The (001) facet of Nd8As4Se3 in Amm2 was studied in ML-r2SCAN+rVV10, where its γ_surf equals 0.81 J/m^2.
The (110) facet of ZnTiNb2O8 in C2/c was studied in ML-r2SCAN+rVV10, where its γ_surf equals 1.20 J/m^2.
The (11-1) facet of Sc4CP in C2/c was studied in ML-r2SCAN meta-GGA, where its γ_surf equals 1.30 J/m^2.
Within ML-r2SCAN meta-GGA, the (010) facet of Sr2B5O9(OH) in P21/c is found to have a γ_surf of 0.80 J/m^2.